- UHf3: ML-estimated formation enthalpy ~ -0.01 eV per atom